ML estimates for known or invented materials (not first-principles results)

Calculations on amorphous Zr42Ta34B24 oxide with ML-r2SCAN (remark: a learned potential made the glass) yield a static relative permittivity of 16.7.